Predictions of a model fitted to DFT for real and hypothetical materials (not calculations)

We ran ML-r2SCAN meta-GGA on BaGaRu₂Rh (space group Pm3̄m, No. 221) and found that its interband ε2 (2 eV) is 20.4.